Na3Si3P5 in I-42m, (001) surface by ML-DFT-r2SCAN => IP 3.72 eV
Ba2GeSb2 in P2_1/c, promethium dopant on an antimony site, in the growth limit that most favours this defect by ML-r²SCAN with HSE06 band edges (remark: further charges may be stable) => formation energy for EF in the middle of the band gap 2.65 eV
F-43m InP(110) on P21/c Ba3P14(010) by ML-r²SCAN+rVV10 (remark: this method failed a lab check) => ideal work of separation (W_sep) 0.51 J m-2
amorphous Sb25Te10Se33S32 (at.%) by ML-r²SCAN+rVV10 (remark: a learned potential made the glass) => elastic modulus 18.6 GPa
CdZnSi2P4 in Pc by ML-LAK => formation energy from the elements -0.31 eV per atom
TiCr2C2 in Cmcm, (130) surface by ML-DFT-r2SCAN => surface energy σ 2.05 J m-2
Sr2O(O2) in P63/mmc by ML-DFT-r2SCAN => predicted band gap Eg 2.88 eV
largely disordered LuY gate electrode on a-HfO2, with 2 interfacial O atoms per nm² by ML-DFT-r2SCAN (remark: a learned potential made the glass; this method failed a lab check) => effective metal work function 3.37 eV